Estimated by a model fitted to DFT

Calculations on I4/mcm Mo2B(101) on Cmcm Nb2B3(010) with ML-estimated r2SCAN+rVV10 yield a separation work of 4.66 J m-2.

Calculations on Mo₂C(101) grown on CaH₂(001) with ML-estimated r2SCAN+rVV10 (remark: this method failed a lab check: work of separation) yield a separation work of 2.29 J m-2.

With ML-estimated r2SCAN+rVV10, we obtain for UO₃(100) grown on Ba₂MgWO₆(100) a separation work of 2 J m-2.

Calculations on ZrGe(010) grown on Co₂FeAl(111) with ML-estimated r2SCAN+rVV10 yield a separation work of 3.98 J m-2.